# Predictions of a model fitted to DFT for materials that may not exist (not first-principles results)

ML-hybrid DFT (HSE06) gives TiThO3 (01-12) (R-3) (from the bulk band edges) an ionisation energy of 2.90 eV.